Machine-learning estimates, not calculations

ML-predicted r2SCAN gives N_i [-2] in 4H-SiC a migration barrier of 2.45 eV.
estimated HSE06 predicts that a vacancy of O next to interstitial Li in θ-Al2O3 (remark: shallow levels aren't counted) has a thermodynamic 0/-1 level above the valence band of 6.55 eV.
ML-HSE06 gives a vacancy left by a missing Hf atom as a nearest neighbour of the In_Hf substitutional defect in monoclinic HfO2 a complex binding energy with E_F at the conduction band's bottom of -0.66 eV.
ML-estimated HSE06 gives a complex of a F_O substitution and an Y_Si substitution in low quartz (SiO2) a defect-pair binding energy for F_O(+1) + Y_Si(-1) → F_O–Y_Si(0) of 2.81 eV.
ML-estimated HSE06 predicts that the Mo_Y-H_i pair in cubic Y2O3 (Ia-3) (remark: shallow levels aren't counted) has a CBM-referenced depth of ε(+3/+2) of 3.45 eV.
ML-HSE06 gives the Sr_Ga-Co_i pair in β-Ga2O3 (remark: shallow levels aren't counted) a +1/0 level relative to the VBM of 2.92 eV.